Approximate values from a learned model for known or invented materials (not first-principles results).

formula; space group; case; functional; remark; result
HgGa2S2; #166; (10-14) slab, from the bulk band edges; ML-hybrid DFT (HSE06); -; IP 5.84 eV
amorphous Si0.4Ba0.3Ta0.3O1.85; -; -; ML-r2SCAN+rVV10; a learned potential made the glass; mass density (ρ) 5.15 g/cm^3
amorphous Si0.57Y0.43O1.78; -; -; ML-hybrid DFT (HSE06); a learned potential made the glass; predicted E_gap (incl. tail states) 5.75 eV
SrZr0.5Ti0.5O3/AgTaO3 on CaZr0.75Ti0.25O3(001); -; -; an ML model of a dielectric-dependent hybrid with spin–orbit coupling; this method failed a lab check; band offset VBM(first layer) − VBM(second layer) -0.83 eV